Machine-learning estimates, not calculations

ML-predicted HSE06 run on monoclinic HfO2 in P21/c, complex of a Ba_Hf substitution and an extra, interstitial nitrogen atom (remark: shallow levels aren't counted) finished: transition level above valence band (-3/-5) = 4.17 eV